Li6Pt2Sc3 [Amm2, orthorhombic] by ML-DFT (r2SCAN) => predicted energy band gap 0.00 eV
half-Heusler SmPtSb by ML-DFT (r2SCAN) (remark: 4f levels left out) => predicted energy band gap 0.46 eV
HfTaTe3WSe3 [R-3m, rhombohedral] by ML-DFT (r2SCAN) => predicted energy band gap 0.00 eV
Ba2Ni4SeGe3 [P-4m2, tetragonal] by ML-DFT (r2SCAN) => predicted energy band gap 0.00 eV